# Machine-learning estimates for known or invented materials

Calculations on BiLiS [Pnma] with ML-DFT-r2SCAN yield an enthalpy of formation of -0.78 eV atom⁻¹.
Calculations on HfZr2TaN [P4/mmm] with ML-DFT-r2SCAN yield a plasma frequency ωp of 4.67 eV.
Calculations on Ti2TeP [P6_3/mmc] with ML-DFT-r2SCAN yield a plasma frequency ωp of 2.91 eV.
Calculations on Ca4Mg6Ge15O40 [P2_1] with ML-DFT-r2SCAN yield a mean κ_lat at room temperature with no phonon–isotope scattering (r2SCAN phonon BTE) of 2.53 W/mK.
With ML-r²SCAN+rVV10, we obtain for In0.43Ga0.25Sn0.23Si0.09O1.66 glass (remark: a learned potential made the glass) a modulus of elasticity of 110 GPa.
With ML-DFT-HSE06, we obtain for Mn_O in dipotassium sodium citrate [P-1] (remark: further charges may be stable) a charge-state transition level (+1/0) referenced to the VBM of 2.22 eV.
Calculations on amorphous Ni69Ta17P14 with ML-DFT-r2SCAN (remark: a learned potential made the glass) yield a mass density of 10.60 g/cm^3.
With ML-r²SCAN+rVV10, we obtain for the Pnma NiSi(001)/F-43m TiNiSn(110) interface (remark: this method failed a lab check) an interface separation energy of 3.17 J/m2.
Calculations on SnGe2O6 [P4_2/mnm] with ML-DFT-r2SCAN yield an electronic contribution to the dielectric constant from r2SCAN of 4.09.
Calculations on Y3Si5 on an InP(100) substrate with ML-r²SCAN with HSE06 band edges (remark: this method failed a lab check) yield an electron barrier height of 0.11 eV.
Calculations on amorphous Hf30N21H49 at 2.530 g/cm³ with ML-r²SCAN+rVV10 (remark: a learned potential made the glass) yield a formation energy of -0.99 eV atom⁻¹.
With ML-DFT-HSE06, we obtain for the (001) TiO(SeO4)·H2O surface [P2_12_12_1] (from the bulk band edges) an ionization potential (IP) of 9.12 eV.
With ML-r²SCAN with HSE06 band edges, we obtain for S vacancy in Mg5OS4 [I-4m2] (in the growth that favours it most) (remark: further charges may be stable) a formation energy for EF in the middle of the band gap of 0.60 eV.
With ML-r²SCAN+rVV10, we obtain for KTlO [C2/m] an electron effective mass m* of 0.41 m₀.
Calculations on the (01-15) Sr3AlZrTaO9 surface [P3m1] with ML-DFT-r2SCAN yield a specific surface energy of 1.43 J/m2.
With ML-r²SCANh, we obtain for Fr2In27As5P26 [Fm-3] an εs of 14.5.
With ML-r²SCAN0, we obtain for K4Cu2BiSbO12 [P-1] a high-frequency relative permittivity of 3.24.
Calculations on CuCd2InS4 [P2_1/c] with ML-DFT-r2SCAN yield an electron effective mass m* of 0.139 m₀.
Calculations on Pt2Ga3 on a Si(100) substrate, with Sn segregated at the interface with ML-r²SCAN with HSE06 band edges (remark: this method failed a lab check) yield an electron barrier height of 0.64 eV.
Calculations on a neutral Na vacancy in NaCoO2 [P41212] (Na-rich) with ML-r²SCAN+U yield a defect formation energy of 3.61 eV.
With ML-DFT-r2SCAN, we obtain for SnP2O7 [P21/c] an effective mass of holes of 9.1 m₀.
With ML-r²SCAN+rVV10, we obtain for amorphous Zn-Ga-In-Mg-O (cation ratio Zn:Ga:In:Mg = 69:16:8:7) (remark: a learned potential made the glass) a mass density of 5.44 g/cm^3.
With ML-DFT-r2SCAN, we obtain for Zn8Al8BiAs7S8 [R3m] a predicted band gap of 1.11 eV.
With ML-RPBE, we obtain for the (001) Cu7BeGe surface [Cm] a RPBE adsorption energy of OH of -0.51 eV.